Surrogate-model predictions

face-centered cubic Al (110) on a triclinic CaGe2O5 (100) substrate / surrogate r2SCAN+rVV10 (remark: this method failed a lab check: work of separation) / W_sep: 1.86 J/m²
trigonal Ta2C (01-11) on a cubic ZrRh3 (110) substrate / surrogate r2SCAN+rVV10 / W_sep: 4.94 J/m²
polar orthorhombic ZrO2 (210) on a columbite-type CaNb2O6 (100) substrate / surrogate r2SCAN+rVV10 / W_sep: 1.61 J/m²
trigonal Ta2C (10-10) on an orthorhombic LaYO3 (110) substrate / surrogate r2SCAN+rVV10 (remark: this method failed a lab check: work of separation) / W_sep: 2.68 J/m²